Properties predicted by machine learning (not first-principles results):

ML-r²SCAN+U run on Fe2CrSbO6 in P-1, No. 2, (011) surface finished: ionization potential = 4.8 eV